Machine-learning estimates for real and hypothetical materials

We ran ML-DFT-r2SCAN on an intermetallic Hf10MnFe5(110) slab in I422 and found that its work function Φ is 3.62 eV. We ran an ML model of a dielectric-dependent hybrid + spin-orbit coupling on the Ba0.5Sr0.5Sn0.5Ti0.5O3/AgTaO3 interface on LaInO3(001) (remark: this method failed a lab check) and found that its valence band step from AgTaO3 to Ba0.5Sr0.5Sn0.5Ti0.5O3 is -0.67 eV.